indium arsenide/GaAs<sub>0.1875</sub>Sb<sub>0.8125</sub> heterojunction, pseudomorphic on In<sub>0.75</sub>Al<sub>0.25</sub>As(001) by ML-HSE06 with spin–orbit coupling => estimated bandgap of GaAs<sub>0.1875</sub>Sb<sub>0.8125</sub> 0.581 eV
AlP/In0.1875Ga0.8125As on GaAs(001) by ML-HSE06 with spin–orbit coupling => estimated bandgap of In<sub>0.1875</sub>Ga<sub>0.8125</sub>As 1.03 eV
GaAs0.5Sb0.5/Al0.4375Ga0.5625As0.25Sb0.75 on GaSb(001) by ML-HSE06 with spin–orbit coupling => estimated bandgap of Al<sub>0.4375</sub>Ga<sub>0.5625</sub>As<sub>0.25</sub>Sb<sub>0.75</sub> 0.98 eV
AlAs0.6875P0.3125/Ge0.96875Sn0.03125 on Si0.375Ge0.625(001) by ML-HSE06 with spin–orbit coupling => estimated bandgap of Ge<sub>0.96875</sub>Sn<sub>0.03125</sub> 0.589 eV
In<sub>0.4375</sub>Ga<sub>0.5625</sub>Sb/In<sub>0.375</sub>Al<sub>0.625</sub>As<sub>0.75</sub>Sb<sub>0.25</sub> heterojunction, pseudomorphic on In<sub>0.6875</sub>Al<sub>0.3125</sub>As(001) by ML-HSE06 with spin–orbit coupling => estimated bandgap of In<sub>0.375</sub>Al<sub>0.625</sub>As<sub>0.75</sub>Sb<sub>0.25</sub> 1.31 eV
In<sub>0.375</sub>Ga<sub>0.625</sub>As/In<sub>0.625</sub>Al<sub>0.375</sub>As heterojunction, pseudomorphic on InP(110) by ML-HSE06 with spin–orbit coupling => estimated bandgap of In<sub>0.625</sub>Al<sub>0.375</sub>As 1.16 eV
germanium/Si<sub>0.78125</sub>Ge<sub>0.21875</sub> heterojunction, pseudomorphic on Ge(110) by ML-HSE06 with spin–orbit coupling => estimated bandgap of Si<sub>0.78125</sub>Ge<sub>0.21875</sub> 0.85 eV
In0.5Ga0.5P/GaP on Ge(110) by ML-HSE06 with spin–orbit coupling => estimated bandgap of GaP 1.73 eV
germanium/Hg<sub>0.125</sub>Mg<sub>0.875</sub>S heterojunction, pseudomorphic on GaAs(110) by ML-HSE06 with spin–orbit coupling => estimated bandgap of Hg<sub>0.125</sub>Mg<sub>0.875</sub>S 3.46 eV
In0.375Al0.625N/Al0.125Ga0.875N on GaN(0001) by ML-HSE06 with spin–orbit coupling => estimated bandgap of Al<sub>0.125</sub>Ga<sub>0.875</sub>N 3.49 eV
Al0.3125Ga0.6875Sb/In0.5Al0.5P on InP(001) by ML-HSE06 with spin–orbit coupling => estimated bandgap of In<sub>0.5</sub>Al<sub>0.5</sub>P 1.81 eV
gallium arsenide/GaAs<sub>0.5625</sub>Sb<sub>0.4375</sub> heterojunction, pseudomorphic on In<sub>0.5625</sub>Al<sub>0.4375</sub>P(001) by ML-HSE06 with spin–orbit coupling => estimated bandgap of GaAs<sub>0.5625</sub>Sb<sub>0.4375</sub> 0.84 eV
In0.375Al0.625P/In0.4375Ga0.5625Sb on Ge(110) by ML-HSE06 with spin–orbit coupling => estimated bandgap of In<sub>0.4375</sub>Ga<sub>0.5625</sub>Sb 0.218 eV
GaAs<sub>0.9375</sub>Sb<sub>0.0625</sub>/Zn<sub>0.4375</sub>Mg<sub>0.5625</sub>S<sub>0.9375</sub>Te<sub>0.0625</sub> heterojunction, pseudomorphic on GaAs(001) by ML-HSE06 with spin–orbit coupling => estimated bandgap of Zn<sub>0.4375</sub>Mg<sub>0.5625</sub>S<sub>0.9375</sub>Te<sub>0.0625</sub> 3.20 eV
GaAs0.1875Sb0.8125/InP on In0.25Ga0.75P(001) by ML-HSE06 with spin–orbit coupling => estimated bandgap of InP 1.38 eV
In0.4375Al0.5625P0.1875Sb0.8125/GaAs0.5625Sb0.4375 on In0.125Al0.875As(001) by ML-HSE06 with spin–orbit coupling => estimated bandgap of GaAs<sub>0.5625</sub>Sb<sub>0.4375</sub> 0.84 eV